Surrogate-model predictions for real and hypothetical materials.

KBaAlMoO6 in F-43m
functional: ML-DFT-r2SCAN
enthalpy of formation: -2.67 eV atom⁻¹

Mn<sub>3</sub>Rh<sub>4</sub>C<sub>8</sub> in Pnnm, neutral C vacancy, carbon-rich environment
functional: ML-DFT-r2SCAN
ΔE<sub>f</sub>: 0.04 eV

Y3Au2Hg in P4/mmm
functional: ML-DFT-r2SCAN
intrinsic resistivity at 300 K: 32.4 micro-ohm cm

monolayer BiOI on Sb(01-12)
functional: ML-r²SCAN+rVV10 with HSE06 band edges
remark: this method failed a lab check
Φ<sub>Bn</sub>: -0.31 eV

Sb<sub>2</sub>Te<sub>3</sub> in C2/m, (100) surface, from the bulk band edges
functional: ML-DFT-HSE06
VBM depth below vacuum: 4.81 eV

zincochromite (ZnCr<sub>2</sub>O<sub>4</sub>), (111) surface
functional: ML-RPBE
E<sub>ads</sub> of OH (RPBE): -0.92 eV

tetragonal TiSb<sub>2</sub>(112)/cubic CrN(100)
functional: ML-r²SCAN+rVV10 with HSE06 band edges
remark: this method failed a lab check
Φ<sub>Bn</sub>: 0.51 eV

TaBO<sub>4</sub> in I4<sub>1</sub>/a
functional: ML-DFT-r2SCAN
G-modulus: 162 GPa

Ca<sub>9</sub>Ga<sub>2</sub>Fe<sub>8</sub>Sb<sub>8</sub> in Imm2
functional: ML-DFT-r2SCAN
bulk modulus: 56 GPa

CaWS<sub>4</sub> in I4<sub>1</sub>/amd
functional: ML-DFT-r2SCAN
electronic part of the relative permittivity (ε<sub>el</sub>): 5.26

GeB<sub>2</sub>P<sub>4</sub>O<sub>11</sub> in C2
functional: ML-DFT-HSE06
electronic part of the relative permittivity (ε<sub>el</sub>): 2.82

Li<sub>2</sub>Ta<sub>2</sub>TeO<sub>9</sub> in R3c
functional: ML-DFT-r2SCAN
G-modulus: 98 GPa

FeCo<sub>3</sub>Ge<sub>4</sub> in R3, (11-20) surface
functional: ML-DFT-r2SCAN
E<sub>surf</sub>: 1.27 J/m²

Ba3ScAs3 in P21/c
functional: ML-r²SCAN+rVV10
electron effective mass: 2.02 m₀

Sr–Al–Si–Ti–O–N glass (13.8 at.% Sr, 12.6 at.% Al, 9.6 at.% Si, 5.9 at.% Ti, 47.1 at.% O and 11 at.% N)
functional: ML-r²SCAN with HSE06's shift
remark: a learned potential made the glass; this method failed a lab check
estimated Tauc gap energy E<sub>T</sub>: 4.23 eV

amorphous Sr<sub>x</sub>Be<sub>1−x</sub>O (x = 0.7) on a single-layer MoS<sub>2</sub> substrate
functional: ML-r²SCAN with hybrid band edges
remark: a learned potential made the glass; this method failed a lab check
electron injection barrier: 3.41 eV